Surrogate-model predictions

ML-predicted HSE06 gives the Cu_i-K_i pair in monoclinic HfO2 a binding energy of the +4 complex of -0.42 eV.
ML-HSE06 gives an O atom occupying a C site next to a Co_i interstitial in 3C-SiC a binding energy (positive if they attract) (Fermi level at the conduction band's bottom) of 1.2 eV.